Surrogate-model predictions

Q: What does ML-r2SCAN+rVV10 give for a Sc3InN(111)/NbIr(101) stack?
A: The work of separation per unit area is 3.63 J/m^2.